## orthorhombic Pd$_3$Sn$_5$ (Fmmm, no. 69)
ML-r2SCAN results
unscreened plasma energy of free electrons: 5.16 eV

## orthorhombic BaCe$_{10}$Ga$_6$Ge$_2$Ho (Immm, no. 71)
ML-r2SCAN results
unscreened plasma energy of free electrons: 1.42 eV

## SrAl4Si5Ni3Pd (I-4m2)
ML-r2SCAN results
unscreened plasma energy of free electrons: 3.75 eV

## tetragonal Au$_4$La$_2$Mn$_3$Sb (P$\bar{4}$m2, no. 115)
ML-r2SCAN results
unscreened plasma energy of free electrons: 2.52 eV

## trigonal Te$_{12}$Zr$_7$ (P3m1, no. 156)
ML-r2SCAN results
unscreened plasma energy of free electrons: 2.13 eV

## Ba3TaRe2B25F (R-3m)
ML-r2SCAN results
unscreened plasma energy of free electrons: 2.28 eV

## tetragonal Cu$_9$Mo$_5$Si$_2$Sn$_4$Sr (I4/mcm, no. 140)
ML-r2SCAN results
unscreened plasma energy of free electrons: 2.56 eV

## orthorhombic As$_4$Hf$_2$Ti$_3$ (Cmce, no. 64)
ML-r2SCAN results
unscreened plasma energy of free electrons: 2.35 eV

## monoclinic Ge$_4$La$_2$SbSn$_3$Sr$_2$ (C2, no. 5)
ML-r2SCAN results
unscreened plasma energy of free electrons: 3.15 eV

## trigonal GaMoPt$_4$Zr$_3$ (P321, no. 150)
ML-r2SCAN results
unscreened plasma energy of free electrons: 2.29 eV

## tetragonal AgAl$_2$LiMg (I4mm, no. 107)
ML-r2SCAN results
unscreened plasma energy of free electrons: 6.74 eV

## orthorhombic Ca$_3$MgSn (Cmcm, no. 63)
ML-r2SCAN results
unscreened plasma energy of free electrons: 2.81 eV